Machine-learning estimates (not first-principles results):

Calculations on Ta$_6$Nb$_{14}$NiPt$_4$Rh in Pnnm with ML-DFT-r2SCAN yield an elastic constant C$_{13}$ of 141 GPa.

Calculations on CdAlB3O7 in Cmme with ML-DFT-r2SCAN yield an elastic constant C$_{13}$ of 122 GPa.

With ML-DFT-r2SCAN, we obtain for Sn$_2$Ti$_3$ in C2/m an elastic constant C$_{13}$ of 56 GPa.

With ML-DFT-r2SCAN, we obtain for La3Ag3Ga8 in P-62m an elastic constant C$_{13}$ of 50 GPa.

With ML-DFT-r2SCAN, we obtain for Mg5Pt4Cu in P4/mmm an elastic constant C$_{13}$ of 101 GPa.

Calculations on Co$_2$NiAlC in P2$_1$/m with ML-DFT-r2SCAN yield an elastic constant C$_{13}$ of 131 GPa.

With ML-DFT-r2SCAN, we obtain for Al9Zn9AgGe6Pd2 in Amm2 an elastic constant C$_{13}$ of 61 GPa.

With ML-DFT-r2SCAN, we obtain for La$_5$Pd$_2$Zn in P31m an elastic constant C$_{13}$ of 31 GPa.

With ML-r2SCAN+U, we obtain for NaAc$_4$Mn$_6$NiC$_4$O$_{24}$ in P4/mmm an elastic constant C$_{13}$ of 93 GPa.

With ML-r2SCAN+rVV10, we obtain for Ge$_{10}$H$_{14}$CoAl$_8$O$_2$ in P-1 an elastic constant C$_{13}$ of 21 GPa.

With ML-DFT-r2SCAN, we obtain for CuAl$_6$Si$_2$ in P-62m an elastic constant C$_{13}$ of 68 GPa.

With ML-DFT-r2SCAN, we obtain for Ca$_3$ZnO$_4$ in I-4 an elastic constant C$_{13}$ of 72 GPa.